Surrogate-model predictions

| Crystal | Space group | System | Functional | Remark | Result |
|---|---|---|---|---|---|
| hexagonal La2O3 | - | substitutional C on the La site in the first coordination shell of the N_O substitutional defect | estimated HSE06 | shallow levels aren't counted | thermodynamic +5/+4 level above the valence band 1.55 eV |
| cuprite Cu2O | - | Te_O substitution paired with a Cl interstitial | estimated HSE06 | shallow levels aren't counted | transition level for +2/+1 relative to the VBM 0.07 eV |
| baddeleyite-type HfO2 | - | nearest-neighbor pair of interstitial Co and Sr in place of one Hf atom | estimated HSE06 | shallow levels aren't counted | thermodynamic charge transition level (0/-1) from the valence band 3.28 eV |
| monoclinic ZrO2 | P21/c | I at a site normally held by O next to a vacant O site | ML-predicted HSE06 | shallow levels aren't counted | energy of the +3/+2 transition above the valence band top 3.78 eV |
| zinc-blende CdTe | - | H at an interstitial site in the first coordination shell of the O interstitial | ML-estimated HSE06 | shallow levels aren't counted | +1/-1 level relative to the VBM 1.43 eV |
| bulk 2H-MoS2 | - | single Ga atom replacing Mo and Sc at a site normally held by Mo on neighbouring sites | ML-HSE06 | shallow levels aren't counted | ε(-1/-2) above the valence band maximum 0.52 eV |
| diamond cubic Si | Fd-3m | one Cu atom in an interstitial position as a nearest neighbour of Sb occupying one Si site | ML-estimated HSE06 | shallow levels aren't counted | thermodynamic +2/+1 level above the valence band 0.63 eV |
| zinc-blende InP | F-43m | substitutional Mn on the In site adjacent to Sr on the In sublattice | ML-predicted HSE06 | shallow levels aren't counted | 0/-1 ionization level above the VBM 0.49 eV |
| β-Ga2O3 | - | complex of an aluminum atom occupying a gallium site and strontium substituting for gallium | ML-estimated HSE06 | shallow levels aren't counted | thermodynamic charge transition level (+1/0) from the valence band 0.62 eV |
| alpha-Al2O3 | R-3c | nearest-neighbour configuration of one Zn atom in place of a host Al atom and substitutional P on the O site | estimated HSE06 | shallow levels aren't counted | +4/+3 level, VBM-referenced 1.38 eV |
| Hf0.5Zr0.5O2 in hafnia's polar orthorhombic form, with Hf and Zr in alternate (001) planes | - | Cd_Hf-Mg_Zr pair | ML-predicted HSE06 | shallow levels aren't counted | position of the -2/-4 level above the VBM 1.72 eV |
| wurtzite GaN | - | Ge on Ga's site next to interstitial Ga | ML-predicted HSE06 | shallow levels aren't counted | transition level above valence band (+2/0) 2.9 eV |